Au, dilute Pd dopant
functional: ML-DFT-r2SCAN
enthalpy of solution from the pure element: -0.25 eV

amorphous Hf$_{0.72}$Mg$_{0.15}$Zr$_{0.13}$O$_{1.85}$
functional: ML-r²SCAN+rVV10
remark: a learned potential made the glass
density ρ: 8.33 g cm⁻³

Pu$_{8}$SSi$_{15}$ (P4mm, #99)
functional: ML-DFT-r2SCAN
shear modulus of elasticity: 62 GPa

Ac$_{2}$Ir$_{6}$La$_{7}$O$_{24}$Sm (Cm, #8)
functional: ML-DFT-r2SCAN
remark: 4f levels left out
predicted E$_{gap}$: 1.56 eV

HfRh on InAlAs2(001)
functional: ML-DFT-r2SCAN
interfacial energy σ: 0.45 J m-2

Ba$_{2}$CoLaN$_{4}$ (P3, #143)
functional: ML-DFT-r2SCAN
hole mass: 3.6 mₑ

Cu2CdSnTe3S (Cm), (010) surface, from the bulk band edges
functional: ML-r²SCAN+rVV10
E$_{vac}$ − E$_{VBM}$: 5.15 eV

amorphous Y$_{0.47}$Zr$_{0.28}$Ge$_{0.25}$O$_{1.77}$
functional: ML-DFT-r2SCAN
remark: a learned potential made the glass
static relative permittivity: 17.1

amorphous Ta$_{0.51}$Zn$_{0.21}$Sr$_{0.2}$Ge$_{0.08}$O$_{1.85}$
functional: ML-r²SCAN+rVV10
remark: a learned potential made the glass
density ρ: 6.71 g cm⁻³

Ag$_{6}$Ba$_{12}$Sn (Im$\bar{3}$, #204), silver–tin anti-site defect pair, charge: 0
functional: ML-DFT-r2SCAN
antisite pair formation energy (nearby sites): 0.40 eV

RbDyS2 (R-3m), Ni on Dy's site
functional: ML-r²SCAN+rVV10 with HSE06 band edges
remark: further charges may be stable; 4f levels left out
(+/0) charge transition level above the VBM: 0.60 eV

bilayer of GaSnTe
functional: ML-r²SCAN+rVV10
remark: this method failed a lab check
work of separation W$_{sep}$: 0.243 J m-2

amorphous Te$_{0.67}$Sb$_{0.2}$Ge$_{0.13}$
functional: ML-r²SCAN+rVV10
remark: a learned potential made the glass
energy of formation: 0.04 eV per atom

In$_{4}$MgS$_{8}$Sn (R3m, #160)
functional: ML-DFT-r2SCAN
ω$_{p}$: 1.68 eV

B$_{2}$CLaZn$_{2}$ (I4/mmm, #139), (110)-oriented surface
functional: ML-DFT-r2SCAN
work function φ: 3.29 eV

amorphous La52Si34Al8Ti6 oxide
functional: ML-DFT-HSE06
remark: a learned potential made the glass
predicted gap with tail states: 5.23 eV